According to ML-r2SCAN+U, monoclinic Ba<sub>7</sub>GaCu<sub>4</sub>(SiO<sub>4</sub>)(AsO<sub>4</sub>)<sub>7</sub> (Pm, monoclinic) has a bulk modulus B of 62 GPa.
At the ML-r2SCAN+rVV10 level, a film of Ta(110) [Im-3m] on SrTiO<sub>3</sub>(110) [Pm-3m] (remark: this method failed a lab check) shows a separation work of 2.39 J/m².
According to ML-r2SCAN+rVV10, melt-quenched amorphous Al<sub>32</sub>Sb<sub>23</sub>Se<sub>22</sub>S<sub>23</sub> (remark: a learned potential made the glass) has a formation energy of -0.72 eV/atom.
According to ML-r2SCAN+rVV10, Ni(001) on VC(001) (rock salt structure) (remark: this method failed a lab check) has an ideal work of separation (W<sub>sep</sub>) of 3.61 J/m².
According to ML-r2SCAN+rVV10, a (21-30)-oriented surface of hexagonal ordered Zr<sub>0.5</sub>Ti<sub>0.5</sub>As (P6<sub>3</sub>mc, hexagonal) has a work function of 4.00 eV.
At the ML-r2SCAN with HSE06 band edges level, Ni<sub>2</sub>Ga<sub>3</sub> on AlGaN<sub>2</sub>(10-10) (remark: this method failed a lab check) shows an E<sub>c</sub> − E<sub>F</sub> at the interface of 1.98 eV.
At the ML-r2SCAN+rVV10 level, rhombohedral C<sub>6</sub>H<sub>38</sub>B<sub>2</sub>MgN<sub>18</sub> (R-3, rhombohedral) shows an estimated bandgap energy of 5.15 eV.
At the ML-r2SCAN level, KAg9Al2 (P63) shows a shear modulus of elasticity of 23.5 GPa.
At the ML-r2SCAN level, orthorhombic hafnium vanadium oxide (HfV<sub>4</sub>O<sub>12</sub>) (Pbcn, orthorhombic) (calculated at 300 K) shows a monoisotopic lattice thermal conductivity of 1.27 W m-1 K-1.
According to ML-r2SCAN+rVV10, a film of Ga<sub>3</sub>PO<sub>7</sub>(11-20) [R3m] on Cu<sub>2</sub>CdSnTe<sub>4</sub>(001) [I-42m] (remark: this method failed a lab check) has a separation work of 0.97 J/m².
According to ML-HSE06 with spin–orbit coupling, Si/In0.5Al0.1875Ga0.3125P on GaAs(110) (remark: this method failed a lab check) has a conduction-band offset (second layer minus the first layer) of 0.63 eV.
According to ML-r2SCAN on a learned potential's paths, Co vacancy hopping in triclinic cobalt boride (Co<sub>3</sub>B<sub>2</sub>) (P-1, triclinic) (path: the easiest) has a migration barrier of 1.88 eV.
At the ML-r2SCAN level, HfSi2 on InAlP2(110) shows an interface energy E<sub>int</sub> of 0.53 J/m².
At the ML-HSE06 level, Cu on Mg's site in MgGeN2 (I-42d) (remark: further charges may be stable) shows an acceptor ionization energy (-1/0) of 2.26 eV.
At the ML-r2SCAN level, tetragonal zirconium manganese germanide (ZrMn<sub>4</sub>Ge<sub>6</sub>) (I-42m, tetragonal) shows a shear modulus of elasticity of 57 GPa.
At the ML-r2SCAN level, hexagonal La-Mn-Al compound La<sub>2</sub>MnAl<sub>3</sub> (P6<sub>3</sub>/mmc, hexagonal) shows a heat of formation of -0.42 eV/atom.
At the ML-r2SCAN level, hexagonal Th<sub>3</sub>Te<sub>4</sub>AsPd<sub>2</sub>Au<sub>6</sub> (P-62m, hexagonal) shows a bulk modulus B of 93 GPa.
At the ML-r2SCAN+rVV10 with HSE06 band edges level, the La<sub>2</sub>O<sub>2</sub>Se(01-11) [P-3m1]/PrScO<sub>3</sub>(101) [Pnma] heterojunction (remark: 4f levels left out) shows a valence-band offset (film minus the substrate) of 1.54 eV.
According to an ML model of the study of a defect (r2SCAN, against HSE06's band edges), Pt<sub>Ga</sub> in monoclinic Ga<sub>7</sub>BN<sub>8</sub> (Cm, monoclinic) (remark: further charges may be stable) has a defect formation energy E<sub>f</sub> (E<sub>F</sub> at midgap, most favorable chemical potentials) of 6.03 eV.
According to ML-HSE06, rhombohedral cesium potassium molybdenum fluoride (Cs<sub>2</sub>KMo<sub>3</sub>F<sub>12</sub>) (R-3m, rhombohedral) has an estimated bandgap energy of 3.32 eV.
At the ML-r2SCAN+U level, monoclinic Na<sub>2</sub>Fe<sub>2</sub>VO<sub>5</sub>(PO<sub>4</sub>) (C2/m, monoclinic) shows a bulk modulus B of 96 GPa.
According to ML-r2SCAN, triclinic ordered Si<sub>1.75</sub>Ge<sub>0.25</sub>Sb<sub>2</sub>H<sub>7</sub> (P-1, triclinic) has a bulk modulus B of 8.0 GPa.
According to ML-r2SCAN+rVV10, BiIr₄As₁₂ (Im3̄) has a heat of formation of -0.33 eV/atom.
According to ML-r2SCAN+rVV10, triclinic PuZn<sub>3</sub>Hg<sub>3</sub>Sb<sub>3</sub>Cl<sub>27</sub>O<sub>2</sub> (P1, triclinic) has a conduction-band effective mass of 21.1 m₀.
According to ML-HSE06, orthorhombic strontium tantalum tin oxide (Sr<sub>3</sub>Ta<sub>2</sub>Sn<sub>5</sub>O<sub>16</sub>) (Cmcm, orthorhombic) has an estimated bandgap energy of 2.28 eV.
At the ML-r2SCAN level, V<sub>Pt</sub><sup>0</sup> in trigonal scandium platinum silicide (ScPtSi<sub>2</sub>) (P-3m1, trigonal) (Pt-rich conditions) shows an E<sub>f</sub> of 3.22 eV.
According to ML-r2SCAN+U, monoclinic barium vanadium fluoride (BaVF<sub>6</sub>) (C2, monoclinic) has a conduction-band effective mass of 20.6 m₀.
According to ML-r2SCAN, a (20-21)-oriented surface of hexagonal Pr-Tl compound Pr<sub>2</sub>Tl (P6<sub>3</sub>/mmc, hexagonal) has a work function of 3.14 eV.
According to ML-HSE06, monoclinic Ga<sub>3</sub>SbS<sub>6</sub> (P2<sub>1</sub>/m, monoclinic) has a clamped-ion dielectric permittivity ε(∞) of 6.93.
At the ML-r2SCAN+rVV10 level, a film of Cu<sub>3</sub>NbS<sub>4</sub>(110) [P-43m] on La(100) [Fm-3m] (remark: this method failed a lab check) shows a separation work of 2.35 J/m².
According to ML-r2SCAN and HSE06, triclinic gallium vanadium oxide (GaV<sub>2</sub>O<sub>5</sub>) (P-1, triclinic) has a static dielectric constant ε<sub>0</sub> of 19.5.
At the ML-r2SCAN+rVV10 level, melt-quenched amorphous 54.8B<sub>2</sub>O<sub>3</sub>–41.3SiO<sub>2</sub>–4P<sub>2</sub>O<sub>5</sub> (mol%) (remark: a learned potential made the glass) shows a formation energy of -2.63 eV/atom.